According to ML-r2SCAN+rVV10 with HSE06 band edges, ZnTiO$_{3}$(10$\bar{1}$4) deposited on Cu$_{3}$TaTe$_{4}$(110), fit 2 has a valence offset (film less substrate) of -3.25 eV.
According to ML-HSEsol, AgHg2AlTe4 (space group I-42m) has an electronic permittivity of 9.4.
At the ML-HSE06 with spin–orbit coupling level, the interface of InGaAs (In content 37.5%) with InGaSb (In content 18.75%), (001) orientation, at the in-plane lattice constant of GaSb (remark: this method failed a lab check) shows a hole barrier from the first layer into the second of -0.41 eV.
According to ML-r2SCAN with hybrid band edges, a GaN channel with a Ba$_{0.5}$Zn$_{0.5}$O$_{0.73}$N$_{0.18}$ dielectric (remark: a learned potential made the glass; this method failed a lab check) has an electron barrier of 0.23 eV.
According to ML-r2SCAN+rVV10, K(110) on HfO2(001) (baddeleyite structure) (remark: this method failed a lab check) has a work of separation of 0.65 J/m².
At the ML-r2SCAN+U level, monoclinic GdLaO$_{7}$Ti$_{2}$ (space group P2$_{1}$, #4) shows a hole mass of 4.1 m_e.
According to ML-r2SCAN+U+rVV10, monoclinic K$_{3}$MoO$_{9}$Ta$_{2}$ (space group C2/m, #12) has a hole mass of 2.28 m_e.
According to ML-r2SCAN+rVV10, I4/mmm NbPd3(112) on R-3m MgAl2Se4(0001) (remark: this method failed a lab check) has a work of separation of 0.68 J/m².